Surrogate-model predictions for real and hypothetical materials (not first-principles results)

We ran ML-r2SCAN+rVV10 on KAgSn (I4/mmm, no. 139) and found that its N(EF) is 0.264 per eV per atom. When Co5Zn3Ge2 (Cmcm, no. 63) is calculated with ML-r²SCAN, the electronic density of states at the Fermi level N(EF) is 0.438 per eV per atom. We ran ML-r²SCAN on B3BiO6 (C2/c) and found that its VB1–VB2 splitting is 0.096 eV. We ran ML-r²SCAN on ZrRu2Ge2 (I4/mmm, no. 139) and found that its longitudinal elastic wave velocity (vl) is 5.61 km s⁻¹.